Surrogate-model predictions

## Mo3Ga(100) deposited on RuAl(100)
ML-predicted r2SCAN+rVV10 results
work of separation: 5.93 J/m²

## P6/mmm ThNi2(10-10) on P63/m Nb3Se4(10-10)
ML-predicted r2SCAN+rVV10 results
work of separation: 2.04 J/m²

## K2SnCl6(110) deposited on LaVO4(001)
ML-predicted r2SCAN+rVV10 results
work of separation: 0.31 J/m²

## Co(0001) coating on La-terminated La2SiO5(010)
ML-predicted r2SCAN+rVV10 results
remark: this method failed a lab check: a work of adhesion's change between two substrates
work of separation: 1.16 J/m²

## Rb2HgO2(101) deposited on t-HfO2(101)
ML-predicted r2SCAN+rVV10 results
work of separation: 0.3 J/m²

## LaSn3(111) deposited on Rh(111)
ML-predicted r2SCAN+rVV10 results
work of separation: 3.3 J/m²

## Co2B(101) deposited on AuSn4(010)
ML-predicted r2SCAN+rVV10 results
work of separation: 2.66 J/m²

## TaTe4(100) deposited on InGaP2(100) [zincblende (110)]
ML-predicted r2SCAN+rVV10 results
remark: this method failed a lab check: work of separation
work of separation: 0.45 J/m²

## tetragonal MoO2(100) deposited on Ru(10-10)
ML-predicted r2SCAN+rVV10 results
work of separation: 1.93 J/m²

## ZrS3(001) deposited on BaTe(100)
ML-predicted r2SCAN+rVV10 results
work of separation: 0.34 J/m²

## Fm-3m Co2FeAl(111) on Pnnm PtGe2(010)
ML-predicted r2SCAN+rVV10 results
work of separation: 3.28 J/m²

## R-3m Ca2Pt3O8(0001) on P-62m NaO(0001)
ML-predicted r2SCAN+rVV10 results
work of separation: 1.34 J/m²

## Re(0001) deposited on hexagonal YSi2(10-10)
ML-predicted r2SCAN+rVV10 results
work of separation: 3.7 J/m²

## MoB(001) deposited on HoHg(100)
ML-predicted r2SCAN+rVV10 results
work of separation: 3.41 J/m²

## Sr2Nb2O7(010) deposited on Sb2S3(100)
ML-predicted r2SCAN+rVV10 results
work of separation: 0.29 J/m²

## P42/mnm CoGa3(111) on Fm-3m Ni(111)
ML-predicted r2SCAN+rVV10 results
work of separation: 3.33 J/m²